crystal & space group & method & result \\
\hline
YBiO3 & Cmme & ML-r²SCAN & electron polaron mass 0.92 m0 \\
Mg2AlP3Pd2Rh2 & Imm2 & ML-r²SCAN & ε$_2$^inter(3 eV) 11.5 \\